{"formula": "monoclinic YbGd7Zr4O20", "sg": "#15", "xc": "ML-r2SCAN meta-GGA", "shear modulus G [GPa]": 71}
{"formula": "cubic La3O", "sg": "#223", "xc": "ML-PBEsol with spin–orbit coupling", "resistivity ρ at 300 K [μΩ·cm]": 85}
{"formula": "cubic KCl(100) grown on tetragonal CuPN2(101)", "xc": "ML-r2SCAN+rVV10", "remark": "this method failed a lab check", "work of interfacial separation [J m-2]": 0.57}
{"formula": "a-HfO2–Cd interface, with 7 O/nm² at the interface", "xc": "ML-r2SCAN meta-GGA", "remark": "a learned potential made the glass; this method failed a lab check", "effective work function [eV]": 4.91}
{"formula": "monoclinic AgInSeS", "sg": "#9", "xc": "ML-GW (G0W0 from r2SCAN)", "predicted electronic band gap [eV]": 1.22}
{"formula": "(100) orthorhombic TiCrSi surface", "sg": "#62", "xc": "ML-RPBE", "DFT (RPBE) adsorption energy for N* [eV]": -2.07}
{"formula": "HfTiO4", "sg": "I41/a", "case": "Al on Hf's site", "xc": "ML-HSE06 hybrid DFT", "remark": "further charges may be stable", "(0/−) acceptor level above the valence band [eV]": 0.77}
{"formula": "a-SiO2–Pb3Cr interface", "xc": "ML-r2SCAN meta-GGA", "remark": "a learned potential made the glass", "work of separation W_sep without relaxation [J m-2]": 0.05}
{"formula": "(113) tetragonal Fe5Cu7Ni6Ag3Pd9 surface", "sg": "#123", "xc": "ML-RPBE", "DFT (RPBE) adsorption energy for H* [eV]": -0.40}
{"formula": "HfMn", "sg": "Cmcm", "case": "(130) surface", "xc": "ML-r2SCAN meta-GGA", "work function Φ [eV]": 3.84}
{"formula": "tetragonal FeCoIr2", "sg": "#119", "xc": "ML-r2SCAN meta-GGA", "plasma frequency [eV]": 4.40}
{"formula": "a-As16Se50Te34", "xc": "ML-r2SCAN+D3", "remark": "a learned potential made the glass", "formation energy per atom (ΔEf) [eV atom⁻¹]": 0.06}
{"formula": "cubic Zr6Pd7Al16", "sg": "#225", "xc": "ML-DFT (PBEsol)", "enthalpy of formation [eV atom⁻¹]": -0.78}
{"formula": "triclinic Cs9ZnGa3Cu2P8", "sg": "#2", "xc": "ML-HSE06 with spin-orbit coupling where it matters, averaged at 300 K, over all directions", "average effective mass of holes with the HSE06 hybrid functional [m_e]": 2.50}
{"formula": "triclinic Ca2V2O7(001)/trigonal La2O2S(0001)", "xc": "ML-r2SCAN+rVV10 with HSE06 band edges", "VBM of Ca2V2O7 relative to La2O2S [eV]": -1.77}
{"formula": "monoclinic In4Bi3Te2Pd2S13", "sg": "#10", "xc": "ML-r2SCAN+rVV10", "predicted electronic band gap [eV]": 0.00}
{"formula": "amorphous Si20Ge34Se24Te22", "xc": "ML-r2SCAN+rVV10", "remark": "a learned potential made the glass", "formation energy per atom (E_form) [eV atom⁻¹]": -0.04}
{"formula": "Na3P11", "sg": "Cm", "xc": "ML-r2SCAN+rVV10", "conduction-band effective mass [m_e]": 0.97}
{"formula": "Ba10Bi4Zn3", "sg": "I4/mmm", "xc": "ML-r2SCAN+rVV10, quasi-harmonic to first order", "mean linear thermal expansion coefficient at room temperature from r2SCAN [10⁻⁶/K]": 18.2}
{"formula": "rhombohedral NaHF2(11-20) grown on cubic ZnTe(110)", "xc": "ML-r2SCAN+rVV10", "remark": "this method failed a lab check", "work of interfacial separation [J m-2]": 0.25}
{"formula": "tetragonal TiWSi2Sb2", "sg": "#139", "xc": "ML-r2SCAN meta-GGA", "plasma frequency [eV]": 2.98}
{"formula": "(10-14) rhombohedral GeP2Se4 surface", "sg": "#166", "case": "from the bulk band edges", "xc": "ML-r2SCAN+rVV10", "ionization potential (IP) [eV]": 4.88}
{"formula": "a-BTbO3/GaAs", "xc": "ML-r2SCAN with hybrid band edges", "remark": "a learned potential made the glass; this method failed a lab check; 4f levels left out", "CBM of BTbO3 relative to GaAs [eV]": 2.74}
{"formula": "triclinic MnH2PdO5", "sg": "#2", "xc": "ML-r2SCAN+U+rVV10", "hole eff. mass [m_e]": 4.2}